# Estimates from a network trained on simulations for known or invented materials

Q: What does ML-r2SCAN+rVV10 give for In6Ga4Te25 (I-4) (at 300 K)?
A: The frequency below which heat is carried (90%) is 45.6 cm-1.

Q: What does ML-r2SCAN meta-GGA give for triclinic Ba7MgBe21Zn3O32 (P-1, #2) (at 300 K)?
A: The frequency below which heat is carried (90%) is 325 cm-1.

Task: estimate the ML-r2SCAN+U result for triclinic FeTiAsO6 (P-1, #2) (at 300 K).
Answer: frequency below which heat is carried (90%) 236 cm-1

Q: What does ML-r2SCAN+U give for monoclinic Ba2SrZnMn2F14 (C2/c, #15) (at 300 K)?
A: The frequency below which heat is carried (90%) is 158 cm-1.

Q: What does ML-r2SCAN+U+rVV10 give for triclinic Rb4FeO3 (P-1, #2) (at 300 K)?
A: The frequency below which heat is carried (90%) is 112 cm-1.

Q: What does ML-r2SCAN+rVV10 give for orthorhombic RbHoSiS4 (P212121, #19) (at 300 K)?
A: The frequency below which heat is carried (90%) is 124 cm-1.

Task: estimate the ML-r2SCAN+rVV10 result for tetragonal Ba3GeSe4 (P4/mmm, #123) (at 300 K).
Answer: frequency below which heat is carried (90%) 115 cm-1

Q: What does ML-r2SCAN meta-GGA give for triclinic BaMg2Be2CoH10 (P-1, #2) (at 300 K)?
A: The frequency below which heat is carried (90%) is 154 cm-1.

Q: What does ML-r2SCAN meta-GGA give for SnGeSi2 (I-42d) (at 300 K)?
A: The frequency below which heat is carried (90%) is 105 cm-1.

Task: estimate the ML-r2SCAN+rVV10 result for orthorhombic PdPTe (Pbcn, #60) (at 300 K).
Answer: frequency below which heat is carried (90%) 118 cm-1

Task: estimate the ML-r2SCAN+U result for Y3NbO6 (Cmc21) (at 300 K).
Answer: frequency below which heat is carried (90%) 183 cm-1

Q: What does ML-r2SCAN meta-GGA give for rhombohedral CsBiO2 (R-3m, #166) (at 300 K)?
A: The frequency below which heat is carried (90%) is 223 cm-1.

Q: What does ML-r2SCAN meta-GGA give for monoclinic CsAl5S8 (C2/m, #12) (at 300 K)?
A: The frequency below which heat is carried (90%) is 267 cm-1.

Q: What does ML-r2SCAN+rVV10 give for triclinic InGaSiS5 (P-1, #2) (at 300 K)?
A: The frequency below which heat is carried (90%) is 99 cm-1.

Q: What does ML-r2SCAN meta-GGA give for orthorhombic MgInS2 (Pnna, #52) (at 300 K)?
A: The frequency below which heat is carried (90%) is 141 cm-1.

Task: estimate the ML-r2SCAN+U result for monoclinic ZrH2CP2O6 (C2/m, #12) (at 300 K).
Answer: frequency below which heat is carried (90%) 171 cm-1